Estimates for ideal, clean interfaces

P4/nmm ThOS(001) on F-43m InSb(110) was studied in ML-estimated r2SCAN+rVV10, where its work of separation equals 0.25 J/m².
PtTe (0001) on hexagonal CdS (10-10) was studied in ML-estimated r2SCAN+rVV10 (remark: this method failed a lab check: work of separation), where its work of separation equals 0.49 J/m².